# Predictions of a model fitted to DFT for materials that may not exist

1. La2Cu2Mg (space group Immm): ML-r²SCAN+rVV10 ΔH_f -0.13 eV/atom
2. DyPdAs (dysprosium palladium arsenide) (space group Pnma, No. 62): ML-DFT-r2SCAN ΔH_f -1.31 eV/atom
3. Mo2Ga2Sc8Lu4C3N22 (space group Imm2, No. 44): ML-DFT-r2SCAN ΔH_f -1.35 eV/atom
4. WO4Si3 (space group I4/mcm): ML-DFT-r2SCAN ΔH_f -1.86 eV/atom
5. PaCa2IrO6 (protactinium calcium iridium oxide) (space group P2_1/c, No. 14): ML-DFT-r2SCAN ΔH_f -2.84 eV/atom
6. CaPbCl4 (space group I41/a): ML-r²SCAN+U+rVV10 ΔH_f -2.07 eV/atom
7. YMnH12IrRh (space group R-3m, No. 166): ML-DFT-r2SCAN ΔH_f -0.25 eV/atom
8. FeMn3ScY3Ge5 (space group Pm, No. 6): ML-DFT-r2SCAN ΔH_f -0.69 eV/atom